NbTiSc4LiBa3O14 [P-1, triclinic] by ML-DFT-r2SCAN => energy separation between the two highest valence bands 0.010 eV
SrLaCoO4 [Cm] by ML-r2SCAN+U => elastic constant C13 97 GPa